Q: What does ML-DFT (r2SCAN) give for the (0 1 1) facet of MgOsO3 (No. 2)?
A: The γ_surf is 1.32 J m-2.

Q: What does ML-r2SCAN+rVV10 give for the (0 0 1) facet of Na2Sc2Hg3 (No. 139)?
A: The γ_surf is 0.29 J m-2.

Q: What does ML-DFT (r2SCAN) give for the (01-13) surface of Fe2Au3CuAl6 (P-3m1)?
A: The γ_surf is 1.18 J m-2.

Task: estimate the ML-DFT (r2SCAN) result for the (1 1 2) facet of Ta5In3 (No. 140).
Answer: γ_surf 1.73 J m-2